Machine-learning estimates, not calculations

Crystal; Method; Remark; Work of separation [J/m²]
P63/mmc Ru(10-10) on Pm-3m YZn(110); ML-estimated r2SCAN+rVV10; -; 3.99
Cu(100) [Fm-3m] deposited on Y2Si2O7(010) [C2/m]; ML-estimated r2SCAN+rVV10; this method failed a lab check: work of separation; 1
Pbcn V2C(111) on Fm-3m HfC(100); ML-estimated r2SCAN+rVV10; -; 3.61
CuAlTe2(110) [I-42d] deposited on ScAlN2(110) [Pmc21] [wurtzite (10-10)]; ML-estimated r2SCAN+rVV10; -; 1.1
ZrSe3(001) [P21/m] deposited on CaS(100) [Fm-3m]; ML-estimated r2SCAN+rVV10; -; 0.32
Cu(110) [Fm-3m] deposited on SiO2(110) [I-42d]; ML-estimated r2SCAN+rVV10; this method failed a lab check: work of separation; 1.48
Pm-3m SrHg(100) on P-6m2 WC(10-10); ML-estimated r2SCAN+rVV10; -; 2.64
PtF4(010) [Fdd2] deposited on NaRhO2(0001) [R-3m]; ML-estimated r2SCAN+rVV10; -; 2.31
Ir2P(100) [Fm-3m] deposited on MoO2(010) [P21/c]; ML-estimated r2SCAN+rVV10; -; 2.39
P63mc ZnS(0001)A on Fm-3m CeO2(111); ML-estimated r2SCAN+rVV10; -; 0.76
I4/mcm Zr2Si(101) on C2/m In2Ge2O7(111); ML-estimated r2SCAN+rVV10; this method failed a lab check: work of separation; 3.31
K3OI(100) [Pm-3m] deposited on Si3N4(10-10) [P63/m]; ML-estimated r2SCAN+rVV10; -; 2.26
Ta5Ge3(110) [I4/mcm] deposited on CdSe(110) [F-43m]; ML-estimated r2SCAN+rVV10; this method failed a lab check: work of separation; 1.97
Cmcm YGe3(001) on P63/m Ba4Ta2O9(0001); ML-estimated r2SCAN+rVV10; this method failed a lab check: work of separation; 0.73
CaP(10-10) [P-62m] deposited on NaCl(100) [Fm-3m]; ML-estimated r2SCAN+rVV10; -; 0.56
I4/mcm CoSn2(110) on I4/mcm V5Si3(101); ML-estimated r2SCAN+rVV10; -; 3.08
CuAu(001) [P4/mmm] deposited on Pt(111) [Fm-3m]; ML-estimated r2SCAN+rVV10; -; 4.31
P-3m1 PtTe2(0001) on Fm-3m PbS(111); ML-estimated r2SCAN+rVV10; this method failed a lab check: work of separation; 0.38
Fe(110)/B-terminated HfB2(0001) (aluminium diboride type) stack; ML-estimated r2SCAN+rVV10; this method has passed no lab check, and failed one on pairs that react; 5.1
Ce(001)/MgF2(110) (rutile type) stack; ML-estimated r2SCAN+rVV10; this method failed a lab check: a work of adhesion's change between two substrates; 0.83
Dy(10-10) [P63/mmc] deposited on WB(001) [I41/amd]; ML-estimated r2SCAN+rVV10; -; 3.72
TaN(100) [Fm-3m] deposited on KBr(100) [Fm-3m]; ML-estimated r2SCAN+rVV10; this method failed a lab check: work of separation; 0.36
Ir(001)/RhSi(110) (FeSi type) stack; ML-estimated r2SCAN+rVV10; this method has passed no lab check, and failed one on pairs that react; 4.43
Pt2Si(101) [I4/mmm] deposited on Ti2InN(0001) [P63/mmc]; ML-estimated r2SCAN+rVV10; -; 4.4